| Formula | Symmetry | Method | ΔE(VB1–VB2) [eV] |
|---|---|---|---|
| Ga3ScO6 | No. 2 | ML-DFT (r2SCAN) | 0.019 |
| Rh2(SBr4)3 | R-3 | ML-DFT (r2SCAN) | 0.001 |
| BaCa6O(AsO4)4 | No. 166 | ML-DFT (r2SCAN) | 0.001 |
| Ba12Y3Al3Sb9As5 | No. 14 | ML-r2SCAN+rVV10 | 0.001 |
| LiIn5S8 | No. 216 | ML-r2SCAN+rVV10 | 0.003 |
| FrCsSb2F12 | No. 12 | ML-DFT (r2SCAN) | 0.002 |
| AcSc2IO8 | No. 65 | ML-DFT (r2SCAN) | 0.163 |
| CsSnP | No. 160 | ML-r2SCAN+rVV10 | 0.870 |
| Na5AgAs2 | No. 166 | ML-r2SCAN+rVV10 | 0.002 |
| KSr2AcTe4 | No. 10 | ML-r2SCAN+rVV10 | 0.002 |
| O6H3N2SCl | No. 2 | ML-r2SCAN+rVV10 | 0.016 |
| C16H16Li2O | No. 2 | ML-r2SCAN+rVV10 | 0.016 |
| ordered LaOI0.25Cl0.75 | No. 99 | ML-r2SCAN+rVV10 | 0.003 |
| SrCrLiS3 | No. 11 | ML-DFT (r2SCAN) | 0.109 |
| NaZrO3 | No. 57 | ML-DFT (r2SCAN) | 0.001 |
| Ba2Sn3S6 | No. 62 | ML-r2SCAN+rVV10 | 0.000 |
| Ba3Pb6Se2Cl14 | P-1 | ML-r2SCAN+rVV10 | 0.036 |
| Ba4Hf3TiO12 | C2/m | ML-r2SCAN+rVV10 | 0.003 |
| Fr3PtF7 | P4/mbm | ML-DFT (r2SCAN) | 0.000 |
| TlIn(SeO4)2 | No. 12 | ML-DFT (r2SCAN) | 0.192 |
| RuP10N2H10Cl4 | No. 12 | ML-r2SCAN+rVV10 | 0.015 |
| C14H16CuN6S2 | No. 36 | ML-r2SCAN+rVV10 | 0.013 |
| B2WPo6O18 | No. 158 | ML-r2SCAN+rVV10 | 0.031 |
| NaInSe2 | No. 166 | ML-r2SCAN+rVV10 | 0.001 |